Throughout this document, values are a machine-learned model's estimates of what the named functional would produce, not calculations or measurements. Some random noise has been added.

The entry for a vacant N site and the W_Si substitutional defect on neighbouring sites in Si2N2O (Cmc21) (remark: all defects neutral) records the surrogate HSE06 pair binding energy as 3.7 eV.
The surrogate r2SCAN value of the dopant segregation energy (positive if the dopant prefers the semiconductor interior to every interface site) for the Mo_i defect at an interface site in the ScNiSi/Si(001) stack (remark: an idealized interface) is about -2.1 eV.
We consider a single Ti atom replacing Mo immediately neighbouring O at an interstitial site in bulk 2H-MoS2 (remark: all defects neutral), for which the surrogate HSE06 defect-defect binding energy is -0.1 eV.
Evaluating the work of separation (relaxed separated slabs minus the joined interface, per unit area, with the impurity on its preferred side) for the RuAl(110)/α-MoB-type MoB(112) junction incorporating 1.0e15 Cl atoms per square centimetre (remark: this method has passed no lab check, and failed one on pairs that react) with surrogate r2SCAN+rVV10 gives 0.82 J/m².
The surrogate r2SCAN result for the dopant segregation energy (best interface site relative to the semiconductor interior, negative if the interface is preferred) of the ScPd/Ge(111) interface with an extra Al atom between lattice sites (remark: an idealized interface) is -2.8 eV.
Here the relaxed film-substrate work of separation for zircon-type ZrSiO4(100) covered first with Cl at 1 monolayer coverage and then with Sn(100) (remark: not checked against measurements) is given by surrogate r2SCAN as about 0.2 J/m².
The surrogate HSE06 prediction for the neutral-state binding energy of a single Hf interstitial directly beside In at a site normally held by C in diamond is 5.4 eV.
Turning to the nearest-neighbour pair of a single F atom replacing C and Hf substituting for Si in SiC (F-43m), the surrogate HSE06 neutral-state binding energy amounts to about 1.4 eV.
Estimated segregation energy per atom (most stable interface position minus a position inside the semiconductor) for the HfGe (FeB type)/Si(110) heterointerface hosting an extra Li atom between lattice sites (remark: an idealized interface) (surrogate r2SCAN): -0.5 eV.
Applied to In on the Si sublattice placed at the HfGe2-on-Si(110) interface (remark: an idealized interface), surrogate r2SCAN gives the best-site segregation energy as -1.1 eV.
If you need the defect binding energy (pair and separate parts all uncharged, positive means bound) for the nearest-neighbour configuration of one Zr atom in place of a host Si atom and the P_C substitutional defect in 4H-SiC, surrogate HSE06 gives about -0.1 eV.
For reference, the surrogate r2SCAN relaxed film-substrate work of separation for B-ended aluminium diboride-type YB2(0001) covered first with O impurities at 3.2e14 cm⁻² and then with NiAl(110) (remark: not checked against measurements) is 3.07 J/m².
Checked the surrogate r2SCAN segregation energy (negative when the best interface site is more stable than a site inside the semiconductor) for ZrGe on Si(001) with the Mo_i defect at the interface (remark: an idealized interface) and got -2.73 eV.
The surrogate HSE06 functional places the capture energy (drop in energy on adding one neutral interstitial to the neutral cluster) for the C interstitial attached to a single AlV defect in Ge (Fd-3m) at about 4.90 eV.
For the interfacial segregation energy of the Sb_Si substitutional defect in the interfacial region of Nb (bcc)/Si(110) (remark: an idealized interface), surrogate r2SCAN yields -1.2 eV.
Method: surrogate r2SCAN; property: work of separation (relaxed, with the impurity staying on whichever surface gives the lower energy); structure: an interface holding 0.57 ML of B between Pd(111) and Hf-ended SrHfO3(101) (orthorhombic perovskite structure) (remark: not checked against measurements); value: 0.9 J/m².
As for Ni(111) bonded to Pt-ended delafossite-type PtCoO2(0001) with 1.0e15 Cr atoms per square centimetre in between (remark: this method has passed no lab check, and failed one on pairs that react), the relaxed interfacial work of separation with surrogate r2SCAN+rVV10 comes out at about 5.0 J/m².
